formula; space group; method; remark; result
Al2BaO11PdPt2Zr; P-1; ML-DFT-r2SCAN; -; static permittivity 13.3
Pn-3m SiC2N4(100) on R-3m RbLaS2(0001), fit 3; -; ML-r2SCAN+rVV10; this method failed a lab check; work of separation 0.29 J/m²
R-3c Ba3W2O9(01-12) on P4/nmm NaMgAs(001); -; ML-r2SCAN+rVV10 with HSE06 band edges; -; valence offset (film less substrate) -3.83 eV
crystalline Hf3Nb on amorphous Al2O3, interfacial oxygen 7 nm⁻²; -; ML-DFT-r2SCAN; "a learned potential made the glass; this method failed a lab check"; effective work function 3.46 eV